Surrogate-model predictions for real and hypothetical materials:

With ML-r2SCAN+D3, we obtain for amorphous Ga57Ge12Si13Se18 (remark: a learned potential made the glass) a predicted bandgap without tail states of 1.59 eV. Calculations on Ta5Mo4Zn(111) surface (space group P4/mmm, #123) with ML-BEEF-vdW, on RPBE's structures yield an O adsorption energy (BEEF-vdW) of -2.30 eV. With ML-r2SCAN, we obtain for Cr6C2O(10-10) surface (space group P-31m, #162) a surface formation energy of 2.07 J/m². With ML-r2SCAN, we obtain for Sr2GaO3Cl (space group P4/nmm, #129) a K0 of 74 GPa. With ML-r2SCAN, we obtain for the largely disordered PbTi/amorphous zirconia interface, interfacial oxygen 4.5 nm⁻² (remark: a learned potential made the glass) an unrelaxed Wad of 3.37 J/m². With ML-r2SCAN+rVV10, we obtain for CuIn7Al8Sb16 (space group I-42m, #121) a heat of formation of -0.16 eV/atom. Calculations on neutral v_O in SrCu2O4 (space group I4_1/amd, #141) (O-rich growth conditions) with ML-r2SCAN yield a defect formation enthalpy ΔHf of 1.90 eV. Calculations on Cr_i in Ba3CrO6 (space group R-3, #148) with ML-r2SCAN with HSE06 band edges (remark: further charges may be stable) yield a (+/0) donor level above the valence band of 2.06 eV. With ML-HSEsol, we obtain for Rb2BeSnS4 (space group I-42m, #121) (remark: without LO-TO splitting) a highest-frequency Γ mode without LO–TO splitting of 524 1/cm. Calculations on NaTh2S3 (space group R-3m, #166) with ML-r2SCAN yield a predicted band-gap energy of 0.00 eV. With ML-r2SCAN, we obtain for Ag3(PO4)2 (space group P-1, #2) a heat of formation of -1.35 eV/atom. With an ML model of a learned potential, we obtain for amorphous 81SiO2·12.5La2O3·6.5Sc2O3 a mass density of 3.29 g/cm^3. Calculations on the Ti3Si/amorphous zirconia interface with ML-r2SCAN (remark: a learned potential made the glass; this method failed a lab check) yield a WF_eff of 3.78 eV. With ML-r2SCAN+rVV10, we obtain for CaZnAsI (space group R-3m, #166) a predicted band-gap energy of 1.05 eV. Calculations on neutral v_O in dilead molybdate (Pb2MoO5) (space group P6_3/mcm, #193) (O-rich growth conditions) with ML-r2SCAN yield a defect formation enthalpy ΔHf of 3.91 eV. Calculations on neutral v_Se in Sc2AlSnSe4 (space group P-3m1, #164) (Se-rich growth conditions) with ML-HSE06 yield a defect formation enthalpy ΔHf of 3.41 eV.